Estimates, from a fitted model

# ML-estimated thermal conductivity [W/(cm K)]; ML-estimated Debye temperature θ_D [K]; ML-estimated average atomic volume [Å³]
EuRu2As2: 0.11 245 18.8
AlAsSe4: 0.017 180 27
RbB3Se5: 0.023 182 24
LiY0.84Lu0.16F4 (I41/a): 0.048 413 11.9
RbAg5Te3: 0.0019 136 27
RbPb2Cl5: 0.0047 147 29
RbBaF3: 0.019 245 22
SrDy2PtO5: 0.021 361 13.5
Fe2H6Ir2SO13: 0.030 379 9.8
Mg2MnBi2: 0.021 173 27
SnEuS2: 0.011 233 25
CoBr: 0.030 168 22
SrPt2Bi2 (P21/m, No. 11): 0.14 141 25
SrTa2P2O11: 0.025 420 13.8
AgBiSBr2: 0.0038 153 27
BaHfTiP2: 0.026 315 22
KSbTe2: 0.0080 163 35
pyrochlore europium hafnate: 0.028 436 13.3
Li3NdSb2: 0.022 298 22
Pb0.66Sn0.34S: 0.0066 205 26
V2SeS4: 0.022 287 18.7
FeSbS2O: 0.022 249 19.7
BiCrSe3 (Pnma, No. 62): 0.009 205 23
Tl3NbSe4: 0.0035 118 30
K4La2In3Br19: 0.0046 131 35
LiCaBi: 0.026 235 26
Co5Ge2P: 0.076 381 11.8
Ti7Te9S3: 0.025 218 24
CuPbPO4: 0.014 281 14.0
SnGeTe3 (R-3): 0.016 152 31
Ce4N2O3: 0.025 339 16.4
YZnSb: 0.13 296 23